V_Np in Rb₂BaNpO₅ (#71) was studied in ML-HSE06 (remark: further charges may be stable), where its (+1/0) thermodynamic transition level above the valence band edge equals 1.33 eV.
Within ML-r2SCAN+rVV10, amorphous titanium silicon zinc oxide (Si/(Ti+Si+Zn) = 0.18, Zn/(Ti+Si+Zn) = 0.13) (remark: a learned potential made the glass) is found to have a formation energy of -3.07 eV/atom.